Machine-learning estimates, not calculations

{"compound": "Al₂O₃ (aluminum(III) oxide)", "space_group": "R-3c, No. 167", "system": "diffusion of the Na_Al-V_Al complex, corundum, 5- charge state", "method": "ML-predicted HSE06", "migration barrier [eV]": 2.47}
{"compound": "LaAlO3", "space_group": "R-3c", "system": "Ta migration by the interstitial mechanism, rhombohedral, charge +2", "method": "surrogate HSE06", "migration barrier [eV]": 1.77}
{"compound": "YF3", "space_group": "Pnma", "system": "Br migration by the interstitial mechanism, orthorhombic, charge -1", "method": "ML-estimated HSE06", "migration barrier [eV]": 0.85}
{"compound": "ZrO2", "space_group": "P42/nmc", "system": "Cd migration by the vacancy mechanism, tetragonal, on Zr's site, paired with a vacancy of Zr, charge -6", "method": "ML-r²SCAN", "migration barrier [eV]": 2.69}
{"compound": "C (carbon)", "space_group": "Fd-3m, No. 227", "system": "migration of the Sb interstitial, diamond-cubic, 3+ charge state", "method": "estimated r²SCAN", "migration barrier [eV]": 6}
{"compound": "HfO₂ (hafnium(IV) oxide)", "space_group": "Pca2₁, No. 29", "system": "migration of the Ru interstitial, polar orthorhombic, 2+ charge state", "method": "surrogate r²SCAN", "migration barrier [eV]": 3.15}
{"compound": "ZnS (zinc monosulfide)", "space_group": "F-43m, No. 216", "system": "migration of the Sn interstitial, zinc-blende, 1+ charge state", "method": "ML-r²SCAN", "migration barrier [eV]": 0.88}
{"compound": "GaAs (gallium monoarsenide)", "space_group": "F-43m, No. 216", "system": "migration of the Hf interstitial, zinc-blende, 4+ charge state", "method": "ML-estimated HSE06", "migration barrier [eV]": 2.2}
{"compound": "Cu₂O (red copper oxide)", "space_group": "Pn-3m, No. 224", "system": "migration of the S interstitial, cuprite, neutral charge state", "method": "ML-predicted HSE06", "migration barrier [eV]": 0.6}
{"compound": "LiTaO₃ (lithium metatantalate)", "space_group": "R3c, No. 161", "system": "migration of the S interstitial, rhombohedral, neutral charge state", "method": "ML-r²SCAN", "migration barrier [eV]": 0.79}
{"compound": "SiC", "space_group": "F-43m", "system": "O migration by the interstitial mechanism, 3C, charge +2", "method": "estimated r²SCAN", "migration barrier [eV]": 3.47}
{"compound": "BeO (beryllium monoxide)", "space_group": "P6₃mc, No. 186", "system": "migration of the Pt interstitial, wurtzite, 2+ charge state", "method": "surrogate r²SCAN", "migration barrier [eV]": 1.68}
{"compound": "HfZrO₄ (hafnium zirconate)", "space_group": "Pc, No. 7", "system": "migration of the Ta interstitial, ordered ferroelectric, neutral charge state", "method": "surrogate HSE06", "migration barrier [eV]": 2.03}
{"compound": "Si (elemental silicon)", "space_group": "Fd-3m, No. 227", "system": "diffusion of the Be_Si-V_Si complex, diamond-cubic, 2+ charge state", "method": "ML-predicted HSE06", "migration barrier [eV]": 1.55}
{"compound": "InGaAs2", "space_group": "P-4m2", "system": "Ti migration by the interstitial mechanism, ordered zinc-blende, charge +1", "method": "ML-estimated r²SCAN", "migration barrier [eV]": 0.96}
{"compound": "YOF (yttrium oxide fluoride)", "space_group": "R-3m, No. 166", "system": "migration of the vanadium interstitial, rhombohedral, neutral charge state", "method": "surrogate r²SCAN", "migration barrier [eV]": 1.78}
{"compound": "GaP (gallium monophosphide)", "space_group": "F-43m, No. 216", "system": "migration of the Ge interstitial, zinc-blende, 2+ charge state", "method": "ML-predicted r²SCAN", "migration barrier [eV]": 1.31}
{"compound": "BAs", "space_group": "F-43m", "system": "Sb migration by the vacancy mechanism, zinc-blende, on B's site, paired with a vacancy of B, charge +1", "method": "ML-predicted r²SCAN", "migration barrier [eV]": 4.25}
{"compound": "Ge (germanium)", "space_group": "Fd-3m, No. 227", "system": "diffusion of the Sn_Ge-V_Ge complex, diamond-cubic, 2- charge state", "method": "ML-HSE06", "migration barrier [eV]": 1.2}
{"compound": "GaN (gallium mononitride)", "space_group": "P6₃mc, No. 186", "system": "diffusion of the P_N-V_N complex, wurtzite, 1- charge state", "method": "ML-predicted HSE06", "migration barrier [eV]": 4.37}
{"compound": "Si₃N₄ (trisilicon tetranitride)", "space_group": "P6₃/m, No. 176", "system": "migration of the Sn interstitial, β-phase, 4+ charge state", "method": "estimated r²SCAN", "migration barrier [eV]": 0.55}
{"compound": "Y₃Al₅O₁₂ (yttrium aluminium garnet)", "space_group": "Ia-3d, No. 230", "system": "migration of the Co interstitial, garnet, 1+ charge state", "method": "ML-HSE06", "migration barrier [eV]": 0.63}
{"compound": "AlAs (aluminium arsenide)", "space_group": "F-43m, No. 216", "system": "migration of the Zn interstitial, zinc-blende, 2+ charge state", "method": "surrogate r²SCAN", "migration barrier [eV]": 0.67}
{"compound": "Si₂N₂O (disilicon dinitride oxide)", "space_group": "Cmc2₁, No. 36", "system": "migration of the Ta interstitial, orthorhombic, 3+ charge state", "method": "ML-r²SCAN", "migration barrier [eV]": 1.22}